Machine-learning estimates, not calculations

- NdHg(110) deposited on Ir3Si(001): surrogate r2SCAN+rVV10 work of separation 3.63 J m⁻²
- AlGaN2(010) [wurtzite (10-10)] deposited on Tl2O(0001): surrogate r2SCAN+rVV10 work of separation 0.68 J m⁻²
- Pt3Si(11-1) deposited on ilmenite-type CaSnO3(0001): surrogate r2SCAN+rVV10 (remark: this method failed a lab check: work of separation) work of separation 1.11 J m⁻²
- I41/amd TiO2(112) on Pnnm FeAs2(010): surrogate r2SCAN+rVV10 work of separation 1.26 J m⁻²
- CoSn(10-10) deposited on ScSi(111): surrogate r2SCAN+rVV10 work of separation 2.64 J m⁻²
- ThN(100) deposited on CuGaS2(101): surrogate r2SCAN+rVV10 (remark: this method failed a lab check: work of separation) work of separation 1.92 J m⁻²
- AlB2(0001) deposited on Ba2ZrS4(001): surrogate r2SCAN+rVV10 (remark: this method failed a lab check: work of separation) work of separation 0.81 J m⁻²
- RuAs2(001) deposited on BaPdS2(110): surrogate r2SCAN+rVV10 work of separation 1.19 J m⁻²
- WB(001) deposited on Cu3AsS4(110): surrogate r2SCAN+rVV10 (remark: this method failed a lab check: work of separation) work of separation 1.7 J m⁻²
- NbIr(101) deposited on Rb2ZnCl4(001): surrogate r2SCAN+rVV10 (remark: this method failed a lab check: work of separation) work of separation 0.67 J m⁻²
- Co2Al9(101) deposited on AuZn(110): surrogate r2SCAN+rVV10 work of separation 2.46 J m⁻²
- In(001) deposited on Ba3As2O8(01-12): surrogate r2SCAN+rVV10 (remark: this method failed a lab check: work of separation) work of separation 0.56 J m⁻²
- MoSi2(101) deposited on Ni3N(10-11): surrogate r2SCAN+rVV10 work of separation 5.32 J m⁻²
- R-3m Bi(0001) on Pm-3m NbIr3(100): surrogate r2SCAN+rVV10 work of separation 2.77 J m⁻²
- I4/mmm NbGa3(001) on Fm-3m ScSe(100): surrogate r2SCAN+rVV10 work of separation 1.97 J m⁻²
- R3m InGaZnO4(11-20) on P4mm PbTiO3(100): surrogate r2SCAN+rVV10 work of separation 1.94 J m⁻²
- Sr4As2O(110) deposited on cubic C(111): surrogate r2SCAN+rVV10 work of separation 0.91 J m⁻²
- MgAl2Se4(0001) deposited on HfSe2(0001): surrogate r2SCAN+rVV10 work of separation 0.27 J m⁻²
- Na(110) on B-ended MgB2(0001) (aluminium diboride structure): surrogate r2SCAN+rVV10 (remark: this method has passed no lab check, and failed one on pairs that react) work of separation 2.22 J m⁻²
- Y(0001) on top of Si3N4(10−10) (α-silicon nitride type): surrogate r2SCAN+rVV10 (remark: this method failed its lab check) work of separation 3.57 J m⁻²
- InP(110) deposited on Sm2O2S(01-11): surrogate r2SCAN+rVV10 work of separation 0.5 J m⁻²
- Zr2InN(0001) deposited on ThNi2(10-10): surrogate r2SCAN+rVV10 work of separation 4.58 J m⁻²
- I-4 ZnGa2Te4(100) on Pnma SrZrO3(010): surrogate r2SCAN+rVV10 work of separation 0.44 J m⁻²
- BaS(100) deposited on LiO(0001): surrogate r2SCAN+rVV10 work of separation 0.71 J m⁻²